ML-r2SCAN predicts that amorphous Al44Ge39Ce17 oxynitride with 5% N (remark: a learned potential made the glass) has an estimated gap with tail states of 2.87 eV. ML-r2SCAN predicts that amorphous Si₀.₅₉Sc₀.₄₁O₁.₀₃N₀.₅₁ (remark: a learned potential made the glass) has an estimated gap with tail states of 3.16 eV. ML-HSE06 predicts that amorphous Si₀.₉₇Sr₀.₀₃O₁.₀₇N₀.₆ (remark: a learned potential made the glass) has an estimated gap with tail states of 4.47 eV. ML-r2SCAN predicts that amorphous Si₀.₇₂Sr₀.₂₈O₁.₂₅N₀.₃₁ (remark: a learned potential made the glass) has an estimated gap with tail states of 3.52 eV.